These calculated values have been blurred a little, so none is exact.

For the eulytine-type Bi4Ge3O12 (110)/rhombohedral LaAlO3 (11-20) heterointerface, approximate r²SCAN+rVV10 with HSE06 band edges gives the conduction band offset of Bi4Ge3O12 with respect to LaAlO3 as -1.80 eV.
Within approximate DFT-HSE06, the metastable (-/0) acceptor level below the conduction band for the vacancy–aluminum complex (V_Zn–Al_Zn) in zincblende ZnS comes to 3.08 eV.
Estimated energy of the highest saddle point for an impurity jump for diffusion of gallium-site tin via gallium vacancies in β-Ga2O3 (q=-2) (remark: r2SCAN's barrier changed by -0.33 eV from the smaller supercell to the larger, so it may not be converged in the cell's size) (approximate DFT-r2SCAN): about 3.6 eV.
If you need the E_bind of the vacancy-impurity complex (attractive if > 0) for diffusion of copper-site magnesium via copper vacancies in fcc Cu, approximate DFT-r2SCAN gives 0.19 eV.
Applied to monolayer α-In2Se3 (tetrahedral In down) on Pb(111), approximate r²SCAN+rVV10 gives the ideal work of separation (unrelaxed) as 0.4 J/m².
Approximate DFT-r2SCAN puts the E_m (3D) for Sb migration by the vacancy mechanism in Si (Fd-3m, diamond-cubic, on Si's site, paired with a vacancy of Si, charge -1) at about 1.8 eV.
For P in place of N at the interface of Al0.25Ga0.75N on GaN(0001) (2.85×10¹⁴ per cm²), the segregation energy from bulk Al0.25Ga0.75N at the approximate DFT-HSE06 level of theory is about -0.3 eV.
For O substituting for P at the In0.5Al0.5P/In0.5Ga0.5P(001) heterointerface (1.55×10¹⁴ atoms/cm²), the ΔE (substituting for P in bulk In0.5Al0.5P, relative to the main interface site) at the approximate DFT-HSE06 level of theory is 0.04 eV.
With exchange and correlation described by approximate DFT-HSE06, the E_bind (positive = bound) for neutral pair from neutral constituents for F on O's site next to Na on Mg's site in MgO (Fm-3m) is about 7.3 eV.
Property: segregation energy per defect; system: a 3-fold supercell of the Σ3(112) tungsten grain boundary with hydrogen in interstice 1 and silicon replacing the host atom at the spacious site; approximate DFT-r2SCAN value: -0.3 eV.
Approximate DFT-HSE06 predicts the E_m (3D) for tungsten interstitial migration in bixbyite In2O3 (q=+6) (remark: r2SCAN's barrier changed by -1.14 eV from the smaller supercell to the larger, so it may not be converged in the cell's size; In r2SCAN a form with the displaced host atom further from the guest, or the host further rearranged, lies up to 1.2 eV below the lowest compact form) to be about 2.0 eV.
